BaZrMoS6 in P-31c | ML-r2SCAN | static permittivity: 35.8
Cu4VO4 in Cmcm, No. 63 | ML-r²SCAN+U and HSE06 | static permittivity: 9.7
LiTaN2 in I-42d, No. 122 | ML-r2SCAN | static permittivity: 11.4
CaCuZr2O6 in C2/c, No. 15 | ML-r²SCAN and HSE06 | static permittivity: 16.1
Mn4InFe10F36 in P-3m1, No. 164 | ML-r²SCAN+U and HSE06 | static permittivity: 7.7
AgCdScCl6 in P-31c, No. 163 | ML-r²SCAN+rVV10 | static permittivity: 7.9
Sr3Gd3NbGe2O14 in P321 | ML-r2SCAN | static permittivity: 19.3
ordered In0.2Al0.8As in C2, No. 5 | ML-r²SCAN and r²SCAN+rVV10 | static permittivity: 11.0